These calculated values have been blurred a little, so none is exact

Formula & Space group & Case & Functional & Remark & Result \\
\hline
AlN & - & diffusing Li interstitials, q = +1, wurtzite & approximate r2SCAN & - & migration enthalpy (along [0 0 1]) 1.84 eV \\
beta-Ga2O3 & C2/m & V_O vacancy next to a H_i interstitial & approximate HSE06 & the atom fills the vacancy & +3/+1 level, VBM-referenced 1.8 eV \\
Al2O3 & - & mobile interstitial Ge in charge state 0, θ-phase & approximate r2SCAN & - & energy barrier for diffusion (excluding formation) (along [0 1 0]) 0.37 eV \\
silicon & - & Bi replacing a Si atom next to an extra, interstitial Si atom & approximate HSE06 & - & binding energy (positive if they attract) (Bi_Si(+1) + Si_i(+2) → Bi_Si–Si_i(+3)) -0.81 eV \\